At the ML-r2SCAN+rVV10 with HSE06 band edges level, P63/mmc AuSn(10-11) on P63/mmc MoSe2(0001) (remark: this method failed a lab check) shows a p-type Schottky barrier height of 0.89 eV.
At the ML-r2SCAN+rVV10 with HSE06 band edges level, Cmcm BaPd(010) on P-3m1 SrMg2Bi2(0001) (remark: this method failed a lab check) shows a p-type Schottky barrier height of 0.27 eV.
At the ML-r2SCAN+rVV10 with HSE06 band edges level, rhombohedral Ti2O3(11-20) on tetragonal BAsO4(100), coincidence cell 2 (remark: this method failed a lab check) shows a p-type Schottky barrier height of 5.03 eV.
According to ML-r2SCAN+rVV10 with HSE06 band edges, tetragonal PdHg(110) on cubic Cu3TaSe4(100) (remark: this method failed a lab check) has a p-type Schottky barrier height of 1.45 eV.